According to ML-r2SCAN with HSE06 band edges, Sb substituting for S in silver aluminium sulfide (R3̄m, rhombohedral) (remark: further charges may be stable) has a (−1/0) CTL above the VBM of 1.38 eV.

According to ML-r2SCAN+rVV10 with HSE06 band edges, Ia3̄ Lu₂O₃ (110) with a Pm3̄m TiRe (110) overlayer (remark: this method failed a lab check) has an electron Schottky barrier of 1.62 eV.

According to ML-r²SCAN, the (001) surface of Si₆BiB₆O₂₁ (P1̄, triclinic) has a surface formation energy of 0.20 J/m2.

According to ML-r²SCAN, Al₁₃.₈Hf₁₃.₈Sc₉.₇O₆₂.₈ glass (remark: a learned potential made the glass) has a low-frequency dielectric constant of 15.6.

At the ML-r2SCAN+rVV10 level, AgSe glass (atomic ratio Ag:Se = 32:68) (remark: a learned potential made the glass) shows a formation energy per atom of 0.02 eV per atom.

According to ML-r²SCAN, CdS (101̄0) covered by Rh₂P has an areal energy density of the interface of 1.13 J/m2.

At the ML-r²SCAN level, BP (001) covered by TiC shows an areal energy density of the interface of 1.05 J/m2.

At the ML-r2SCAN+rVV10 with HSE06 band edges level, Ir (110)/ZrS₂ monolayer (remark: this method failed a lab check) shows an electron Schottky barrier of 0.69 eV.

According to ML-r2SCAN+rVV10, Si₁₇.₇Zr₁₁.₈P₃.₃O₆₇.₂ glass (remark: a learned potential made the glass) has a formation energy per atom of -3.12 eV per atom.

At the ML-r2SCAN+rVV10 level, the (101̄0) surface of Te₂S₃ (P3₂21, trigonal) shows a surface formation energy of 0.18 J/m2.

At the ML-r2SCAN+rVV10 with HSE06 band edges level, La substituting for Sr in strontium metaniobate (C2/m, monoclinic) (in the growth limit that most favours this defect) (remark: further charges may be stable) shows an E_form (E_F at midgap) of -1.32 eV.

According to ML-r2SCAN+rVV10, the (101) surface of magnesium cadmium telluride MgCd₂Te₃ (Cc, monoclinic) has a surface formation energy of 0.40 J/m2.

According to ML-r2SCAN+rVV10, the cesium strontium lanthanum bromide CsSrLaBr₆ (P3̄1c, trigonal) (remark: without LO-TO splitting) has a top zone-centre optical mode of 188 cm^-1.

According to ML-r²SCAN, amorphous SiO2/HfO2 with an oxide layer of 50% Li and 50% Ho (remark: a learned potential made the glass; this method failed a lab check; the HfO2 is largely crystalline) has a gate threshold voltage shift of -0.658 V.

According to ML-r²SCAN, the rhodium ruthenium fluoride RhRuF₆ (R3̄, rhombohedral) (remark: without LO-TO splitting) has a top zone-centre optical mode of 569 cm^-1.

At the ML-r²SCAN level, intermetallic MgLa₅Ir₄ (C2/m, monoclinic) shows a plasma energy ħω_p of 2.54 eV.

At the ML-r2SCAN+U level, SnB₃O₂ (Cmcm, orthorhombic) shows a rigidity modulus of 47.8 GPa.

At the ML-r²SCAN level, an YMg/a-HfSiO₄ gate stack (remark: a learned potential made the glass) shows a work of separation W_sep without relaxation of 2.51 J/m2.

At the ML-r²SCAN level, non-crystalline MgAlP (atomic ratio Mg:Al:P = 82:8:10) (remark: a learned potential made the glass) shows a gravimetric density of 2.18 g/cm3.

According to ML-HSE06, the magnesium gallium tungsten oxide MgGa₂WO₆ (C2/c, monoclinic) has an estimated band gap E_g of 1.83 eV.

According to ML-r²SCAN, a neutral Sn-site vacancy in intermetallic Hf₂GaSn (P6₃/mmc, hexagonal) (μ_Sn at the Sn-rich limit) has a defect formation enthalpy ΔH_f of 2.56 eV.

At the ML-r2SCAN+rVV10 level, the Bi (0001)/Ta₂O₅ (111) interface (remark: this method failed a lab check) shows a separation work of 0.31 J/m2.

At the ML-r²SCAN level, intermetallic Y₃Sc₁₃Ir₃Pd₄ (P2₁/m, monoclinic) shows an electron-phonon resistivity at 300 K of 198 μΩ·cm.

At the ML-r²SCAN level, AgInSe2 (I-42d) shows a static ε_r of 11.6.